an ML model of a dielectric-dependent hybrid with spin–orbit coupling predicts that the NaTaO3/KNbO3 heterojunction grown on Ba0.5Sr0.5TiO3(001) (remark: this method failed a lab check) has a band offset CBM(KNbO3) − CBM(NaTaO3) of -1.1 eV.
an ML model of a dielectric-dependent hybrid with spin–orbit coupling predicts that the SrSnO3/SrZr0.5Sn0.5O3 heterojunction grown on KTaO3(001) (remark: this method failed a lab check) has a band offset CBM(SrZr0.5Sn0.5O3) − CBM(SrSnO3) of 2.4 eV.
an ML model of a dielectric-dependent hybrid with spin–orbit coupling predicts that the KNbO3/Ba0.5Sr0.5ZrO3 heterojunction grown on Ba0.5Sr0.5Hf0.5Sn0.5O3(001) (remark: this method failed a lab check) has a band offset CBM(Ba0.5Sr0.5ZrO3) − CBM(KNbO3) of 2.2 eV.
an ML model of a dielectric-dependent hybrid with spin–orbit coupling gives the KTaO3/SrSnO3 heterojunction grown on GdScO3(001) (remark: this method failed a lab check) a band offset CBM(SrSnO3) − CBM(KTaO3) of 0.3 eV.
an ML model of a dielectric-dependent hybrid with spin–orbit coupling gives the β-(Al0.625Ga0.375)2O3/β-Al1.25In0.25Ga0.5O3 heterojunction grown on β-Al0.5Ga1.5O3(−201) (remark: this method failed a lab check) a band offset CBM(β-Al1.25In0.25Ga0.5O3) − CBM(β-Al1.25Ga0.75O3) of -0.3 eV.
an ML model of a dielectric-dependent hybrid with spin–orbit coupling gives the Sr0.5Pb0.5SnO3/BiScO3 heterojunction grown on PbZrO3(001) (remark: this method failed a lab check) a band offset CBM(BiScO3) − CBM(Sr0.5Pb0.5SnO3) of 0.5 eV.
an ML model of a dielectric-dependent hybrid with spin–orbit coupling predicts that the Na0.5Ag0.5TaO3/LaAl0.25In0.75O3 heterojunction grown on SrTiO3(001) (remark: this method failed a lab check) has a band offset CBM(LaAl0.25In0.75O3) − CBM(Na0.5Ag0.5TaO3) of 1.7 eV.
an ML model of a dielectric-dependent hybrid with spin–orbit coupling gives the CaZr0.75Ti0.25O3/PbTiO3 heterojunction grown on KTa0.75Nb0.25O3(001) (remark: this method failed a lab check) a band offset CBM(PbTiO3) − CBM(CaZr0.75Ti0.25O3) of -1.1 eV.